Estimates, from a fitted model

# ML-estimated thermal conductivity [W/mK]; ML-estimated modulus of compression [GPa]; ML-estimated Debye temperature Θ_D [kelvin]; ML-estimated thermal expansion coefficient α [ppm/°C]; ML-estimated microhardness [GPa]
Ca2Nb15P12Ru12Au2: 4.8, 209, 358, 8.6, 9.4
Sr0.38Y0.62Bi: 7.0, 47.4, 178, 13.8, 1.83
TcSb3: 4.2, 102, 271, 10.3, 4.59
Cr0.9Al0.1AgSe2: 0.46, 59, 178, 10.3, 1.49
AgPSe2: 0.76, 38.3, 179, 17.9, 1.15
K7Pt3Br13: 0.8, 12.8, 139, 45.3, 0.60
CrP3: 9, 116, 569, 9.2, 9.5
europium tribromide: 1.1, 23.8, 149, 23.7, 0.89
BaLi2Te2: 1.6, 29.5, 214, 22.8, 1.33
Ca3Mg10Ga4Ni3Pb3: 25, 53, 281, 18.2, 3.35
tetragonal Si0.06Sn0.94O2 (P4_2/mnm, #136): 55, 215, 570, 4.1, 13.1
CaNi0.5Mg0.5TiO4: 2.1, 153, 604, 11.2, 8.3
BeAl1.96Cr0.04O4: 25, 239, 1032, 7.2, 18.1
tetragonal SrFPbBiO3 (P4/nmm, #129): 1.2, 42.4, 217, 15.1, 2.81
CeCu4P3: 11, 108, 328, 14.7, 4.28
CdCu2S2: 1.0, 76, 252, 14.7, 1.50